ML-r2SCAN with HSE06 band edges predicts that the diamond(110)/Rh₂P interface (remark: this method failed a lab check) has an n-type Schottky barrier height of 4.3 eV. ML-r2SCAN with HSE06 band edges predicts that HfGe2 on H-terminated diamond(001) (remark: this method failed a lab check) has an n-type Schottky barrier height of 4.8 eV. ML-r2SCAN with HSE06 band edges gives the AlGaN₂(0001)/BeAu interface (remark: this method failed a lab check) an n-type Schottky barrier height of 1.3 eV. ML-r2SCAN with HSE06 band edges gives the GaP(001)/TaS₂ interface (remark: this method failed a lab check) an n-type Schottky barrier height of 1.2 eV. ML-r2SCAN with HSE06 band edges gives the CdSe(101̄0)/YIr₂ interface (remark: this method failed a lab check) an n-type Schottky barrier height of -0.3 eV. ML-r2SCAN with HSE06 band edges gives the c-BN(110)/ScZn interface (remark: this method failed a lab check) an n-type Schottky barrier height of 3.2 eV. ML-r2SCAN with HSE06 band edges gives the AlSb(110)/Re₃B interface (remark: this method failed a lab check) an n-type Schottky barrier height of 0.8 eV. ML-r2SCAN with HSE06 band edges predicts that the Ge(001)/CaMg₂ interface (remark: this method failed a lab check) has an n-type Schottky barrier height of 0.3 eV.